Estimated by a model fitted to DFT

We ran ML-r2SCAN+rVV10 on Cmcm ScSi(001)/Pmn21 Cu2CdGeS4(010) (remark: this method failed a lab check: work of separation) and found that its work of separation per unit area is 1.29 J/m2.

We ran ML-r2SCAN+rVV10 on P-421c Pd4S(100)/Pnma ZrGe(010) and found that its work of separation per unit area is 3.73 J/m2.

When I4/mmm NbGa3(101) on P21/m In6S7(001) is calculated with ML-r2SCAN+rVV10 (remark: this method failed a lab check: work of separation), the work of separation per unit area is 1.63 J/m2.

When Pm-3n W(110)/R-3c AlF3(11-20) is calculated with ML-r2SCAN+rVV10 (remark: this method failed a lab check: work of separation), the work of separation per unit area is 1.08 J/m2.

When Pm-3m BaNbO3(100)/Pnma BeAl2O4(010) is calculated with ML-r2SCAN+rVV10 (remark: this method failed a lab check: work of separation), the work of separation per unit area is 1.45 J/m2.

We ran ML-r2SCAN+rVV10 on F-43m VFeSb(100)/F-43m LiAlSi(100) and found that its work of separation per unit area is 3.1 J/m2.

When I4/mcm Ta2Si(101)/P42/mnm V8N(110) is calculated with ML-r2SCAN+rVV10, the work of separation per unit area is 4.74 J/m2.

We ran ML-r2SCAN+rVV10 on P-3m1 PtSe2(0001)/P63/mmc MoTe2(0001) (remark: this method failed a lab check: work of separation) and found that its work of separation per unit area is 0.38 J/m2.